Predictions of a model fitted to DFT for materials that may not exist

[ML-r2SCAN+rVV10] film of P3̄m1 PtSe₂ (0001) on Pnma IrGe (001) (remark: this method failed a lab check): work of separation = 0.89 J m⁻²